Properties predicted by machine learning for possibly hypothetical materials.

According to ML-r2SCAN+rVV10 with HSE06 band edges, Fm-3m Al(100) on Pnma GdAlO3(001) (remark: this method failed a lab check; 4f levels left out) has a hole barrier of 4.41 eV.

At the ML-DFT-r2SCAN level, orthorhombic Pa2YSb3 [Immm, #71] shows a density of 8.63 g/cm³.

At the ML-DFT-HSE06 level, Mg3Cu5Pt4O16 [P2] shows a net moment of 0.001 μB per atom.

According to ML-DFT-r2SCAN, tetragonal Sc3Pd2Al9 [P4_2, #77] has a hydrostatic bulk modulus of 103 GPa.

At the ML-DFT-r2SCAN level, orthorhombic MnNi12P3 [Pca2_1, #29] shows a magnetisation of 0.369 T.

At the ML-DFT-HSE06 level, a neutral O monovacancy (V_O) in orthorhombic BaTi4O9 [Pmmn, #59] shows a change of the net moment by a vacancy of 0.006 μB.

According to ML-DFT-r2SCAN, orthorhombic LaMgZn2 [Cmcm, #63] has a net moment of 0.001 μB per atom.

According to ML-r2SCAN+SOC, monoclinic NaAuCl4 [P2_1/c, #14] has a valence spin splitting coefficient α of 0.0000 eV Å.

At the ML-r2SCAN+rVV10 with HSE06 band edges level, cubic BaSnO3(110) covered by cubic BaO(100) shows a conduction offset (film less substrate) of 2.84 eV.

According to ML-DFT-r2SCAN, orthorhombic MgRh [Pnma, #62] has an estimated band gap with spin-orbit coupling of 0.00 eV.

According to ML-DFT-r2SCAN, the (120) facet of orthorhombic In2VO4(PO4) [Amm2, #38] has a filled surface states above valence top of 0.523 eV.

At the ML-DFT-r2SCAN level, Fe4CoIrSi2 [P-4m2] shows an absorption of a small sphere in water (400 to 700 nm) of 13.5 μm²/μm³.

According to ML-r2SCAN with HSE06 band edges, a H interstitial (H_i) in orthorhombic Ga2Se2O9 [Pbcn, #60] (in the growth regime where the defect forms most readily) (remark: further charges may be stable) has a formation energy with Fermi level at valence band top (charge -1) of 4.64 eV.

According to ML-r2SCAN+U, triclinic Co10OCl19 [P1, #1] has a magnetisation of 0.060 T.

At the ML-DFT-r2SCAN level, Ca2Cu2AgSn2Au [Cmcm] shows an absorption of a small sphere in water (400 to 700 nm) of 18.8 μm²/μm³.

According to ML-DFT-HSE06, the (011) facet of monoclinic Sr3Si4As6 [P2_1/m, #11] (from the bulk band edges) has an electron affinity of 2.73 eV.

At the ML-r2SCAN+rVV10 level, trigonal Nd3ErInSb2 [P3m1, #156] shows a least unscreened plasma energy over polarisations of 1.62 eV.

At the ML-r2SCAN+rVV10 with HSE06 band edges level, a Cu dopant on a Ga site (Cu_Ga) in cubic ordered GaSb0.75As0.25 [P-43m, #215] (remark: further charges may be stable) shows a transition level below conduction band (0/-1) of 0.46 eV.

According to ML-r2SCAN+rVV10, tetragonal NbFePdAs [P4_2/mmc, #131] has a magnetisation of 0.004 T.

According to ML-r2SCAN shifted to the HSE06 gap, rhombohedral Mn6As5O15 [R32, #155] has a birefringence at long wavelengths of 0.0259.

At the ML-DFT-r2SCAN level, orthorhombic Ti2MnCo3 [Pmmm, #47] shows a reflectance (450 nm) of 57.1 %.

According to ML-DFT-HSE06, monoclinic FrZnFe2F7 [C2/c, #15] has an estimated least direct gap of 3.33 eV.

At the ML-DFT-r2SCAN level, tetragonal Ba3SnMg4 [P4/mmm, #123] shows a Poisson ratio of 0.221.

At the ML-r2SCAN+SOC level, tetragonal In2GaSb3 [I-4m2, #119] shows a r2SCAN gap with the coupling of 0.00 eV.